Estimates for ideal, clean interfaces

## tetragonal Ti5Si4 (101) grown on orthorhombic RuSb2 (101)
ML-predicted r2SCAN+rVV10 results
remark: this method failed a lab check: work of separation
work of separation (WoS): 2.76 J/m²

## W (111) (Pm-3n) grown on cubic V (110)
ML-predicted r2SCAN+rVV10 results
work of separation (WoS): 5.85 J/m²

## Im-3m Ta(110) on P21/c La2SiO5(010)
ML-predicted r2SCAN+rVV10 results
remark: this method failed a lab check: work of separation
work of separation (WoS): 1.28 J/m²

## CaF2 (110) (fluorite structure) covered by NiAl (110)
ML-predicted r2SCAN+rVV10 results
remark: this method failed a lab check: a work of adhesion's change between two substrates
interfacial cleavage energy: 0.69 J/m²

## Cu(111) on N-ended Ti3AlN(001) (antiperovskite structure)
ML-predicted r2SCAN+rVV10 results
remark: this method has passed no lab check, and failed one on pairs that react
interfacial cleavage energy: 2.57 J/m²

## cubic YPt3 (100) grown on cubic CsPbBr3 (100)
ML-predicted r2SCAN+rVV10 results
remark: this method failed a lab check: work of separation
work of separation (WoS): 1.41 J/m²

## Pm-3n Nb3Au(111) on Pnma SrV2O6(100)
ML-predicted r2SCAN+rVV10 results
remark: this method failed a lab check: work of separation
work of separation (WoS): 2.06 J/m²

## Os(0001) on Sb2O3(100) (valentinite structure)
ML-predicted r2SCAN+rVV10 results
remark: this method failed a lab check: a work of adhesion's change between two substrates
interfacial cleavage energy: 0.77 J/m²

## tetragonal HfO2 (100) grown on cubic Li2Se (111)
ML-predicted r2SCAN+rVV10 results
work of separation (WoS): 1.36 J/m²

## P213 ZrOS(100) on P-43m Cu3TaTe4(100)
ML-predicted r2SCAN+rVV10 results
work of separation (WoS): 0.85 J/m²

## cubic Co2MnSn (110) grown on cubic Fe (100)
ML-predicted r2SCAN+rVV10 results
work of separation (WoS): 4.11 J/m²

## R-3 BiI3(0001) on C2/c ZrMo2O8(20-1)
ML-predicted r2SCAN+rVV10 results
work of separation (WoS): 0.28 J/m²